Machine-learning estimates for possibly hypothetical materials:

ML-hybrid DFT (HSE06) gives B18H20O2 (#2) an estimated bandgap of 5.65 eV.
ML-DFT (r2SCAN) gives BaC6Mg (#161) a clamped-ion dielectric permittivity ε(∞) of 5.24.